Surrogate-model predictions for possibly hypothetical materials:

compound & symmetry & theory & width of hyperbolic range [eV] \\
\hline
CaZrPdMn2 & Imm2 & ML-r2SCAN & 0.000 \\
Au$_{5}$Ge$_{2}$O & Immm, #71 & ML-r2SCAN & 0.000 \\
Mo$_{2}$AlSi (molybdenum aluminum silicide) & P4mm, #99 & ML-r2SCAN & 0.024 \\
Ag$_{4}$AlCa$_{2}$Cu$_{9}$Ga$_{2}$Pd$_{2}$ & Cmmm, #65 & ML-r2SCAN & 0.000 \\
Mg$_{3}$NiAl$_{3}$Si$_{2}$ (magnesium nickel aluminum silicide) & P$\bar{6}$2m, #189 & ML-r2SCAN & 0.000 \\
Nb$_{2}$SiSnZr$_{2}$ & P$\bar{3}$, #147 & ML-r2SCAN & 0.000 \\
Ba2InGe2 & C2/m & ML-r2SCAN & 0.000 \\
Hf2Zr4AlGe & P21/m & ML-r2SCAN & 0.000 \\
Nd$_{3}$In$_{3}$Pd$_{2}$Pt intermetallic & Ibam, #72 & ML-r2SCAN & 0.000 \\
Co$_{12}$Fe$_{9}$In$_{2}$Pd$_{2}$Sr & Fmm2, #42 & ML-r2SCAN & 0.000 \\
Mg$_{5}$AgPt$_{2}$ intermetallic & I4/mcm, #140 & ML-r2SCAN & 0.000 \\
TaMnPt$_{2}$ intermetallic & P4/mmm, #123 & ML-r2SCAN & 0.000 \\
PtIn$_{6}$Au$_{2}$ intermetallic & C2/m, #12 & ML-r2SCAN & 0.000 \\
Rb2Ag4GaZn3 & P-4m2 & ML-r2SCAN & 0.000 \\
Cd$_{8}$Co$_{12}$P$_{3}$Sb & Immm, #71 & ML-r2SCAN & 0.000 \\
Mg$_{3}$In$_{4}$C (magnesium indium carbide) & I4/mmm, #139 & ML-r2SCAN & 0.000 \\